- non-crystalline Bi0.58Sn0.34Zr0.08O1.71: ML-r²SCAN+rVV10 (remark: a learned potential made the glass) formation energy -1.75 eV/atom
- monoclinic MgCu2SiSeS3 (space group Cm), Zn_Cu, at the allowed chemical potentials that minimize its formation energy: ML-r²SCAN with HSE06 band edges (remark: further charges may be stable) formation energy with Fermi level in mid gap 1.02 eV
- non-crystalline B0.45Si0.32Zn0.23O1.545: ML-r²SCAN with HSE06's shift (remark: a learned potential made the glass; this method failed a lab check) predicted Tauc gap 5.37 eV
- tetragonal PdZrHf4 (space group P4/mmm): ML-r2SCAN predicted band gap 0.00 eV